According to ML-r²SCAN+rVV10, Zn5O(OH)8 [P-3m1] has an electron effective mass of 0.4 m_0.

According to ML-r²SCAN+rVV10, the cesium gadolinium yttrium sulfide Cs$_2$GdYS$_4$ [No. 164] has an electron effective mass of 0.6 m_0.